Values estimated by a neural network for possibly hypothetical materials (not simulated directly)

Task: estimate the ML-r²SCAN+rVV10 result for half-Heusler ThNiSn(110)/hexagonal LiO(10-12).
Answer: shortest distance across 1.96 Å